Predictions of a model fitted to DFT for known or invented materials:

Crystal, Symmetry, Case, Theory, Surface energy [J/m2]
Fe6CoSi, P4/mmm, (100) surface, ML-r²SCAN, 2.37